Estimated by a model fitted to DFT

With ML-estimated HSE06, we obtain for the Mg_Si substitutional defect adjacent to one B atom in place of a host C atom in 4H-SiC an energy lowering upon pairing, B_C(0) + Mg_Si(0) → B_C–Mg_Si(0) of 1.4 eV.
Calculations on interstitial Be with a single Cr interstitial as its nearest neighbour in Hf0.5Zr0.5O2 in hafnia's polar orthorhombic form, with Hf and Zr in alternate (001) planes with surrogate HSE06 (remark: shallow levels aren't counted) yield a transition level above valence band (+3/+2) of 3.17 eV.
Calculations on an extra, interstitial Hf atom beside Mo on the Hf site in monoclinic HfO2 (P21/c) with surrogate HSE06 (remark: shallow levels aren't counted) yield a transition level above valence band (+1/0) of 4.29 eV.
Calculations on Nb on Ga's site next to S on N's site in wurtzite GaN (P63mc) with estimated HSE06 (remark: shallow levels aren't counted) yield a position of the +3/+2 level above the VBM of 1.35 eV.
With ML-HSE06, we obtain for substitutional C on the As site in the first coordination shell of the Na interstitial in zinc-blende GaAs (F-43m) a binding energy at E_F = the valence band's top of 0.25 eV.
Calculations on C on the Al site next to W replacing an Al atom in α-Al2O3 with ML-HSE06 yield a binding energy of the pair in charge state -4 of 2.35 eV.
Calculations on N at an O site paired with Sc substituting for Ga in β-Ga2O3 with surrogate HSE06 (remark: shallow levels aren't counted) yield a +1/0 ionization level above the VBM of 1.71 eV.
Calculations on Al on Si's site next to As on O's site in alpha-quartz SiO2 with estimated HSE06 (remark: shallow levels aren't counted) yield a transition level above valence band (0/-1) of 4.13 eV.